Estimates, from a fitted model

Columns: ML-estimated Young's modulus [gigapascals]; ML-estimated coefficient of linear thermal expansion [ppm/K]
Au-Sn compound Au3Sn, 60, 20.9
Be1 Ge3 H1 Na1 O8, 87, 10.1
MnIr0.01Sn0.1567Zn0.1667O0.3333, 140, 16.0
cubic Al-Fe-W-Nb compound Al0.8Fe6.32W0.22Nb0.66 (No. 221), 204, 11.0
Li2Se0.9S0.1, 63, 26.5
BaLi2Zn2Si2 (barium lithium zinc silicide), 77, 17.5
EuCuMoO (europium copper molybdenum oxide), 127, 12.1
Y3GaN, 169, 9.2
cubic Ho-Y compound Ho0.32Y0.68 (No. 225), 61, 9.9
Al0.8Co6.32Ti0.352S0.528, 192, 11.9
Ta0.87V0.13C (tantalum vanadium carbide), 516, 7.3
CrRhNi, 251, 11.4
Ni0.73Cu0.27, 193, 13.6
Cl1 I2 K1 O10, 30.7, 40.4
Gd3AlC3 (gadolinium aluminum carbide), 127, 9.0
Ti-Sm-Al compound Ti4SmAl8, 182, 12.1
Ni0.6Fe1.4N0.91 (nickel iron nitride), 196, 11.5
Hf0.33Nb0.67B2 (hafnium niobium boride), 545, 6.8
NdB3.92N0.08, 325, 6.9
hexagonal Ti-Cr compound Ti2Cr (No. 191), 140, 9.7
Ba0.92Ni4Sn2.03Sb9.97 (barium nickel tin antimonide), 106, 13.4
Fe-Ga-Pt compound FeGaPt, 121, 13.1
Li3.99Ag0.01ZrGe2 (lithium silver zirconium germanide), 74, 21.4
La3Ni3B (lanthanum nickel boride), 58, 12.3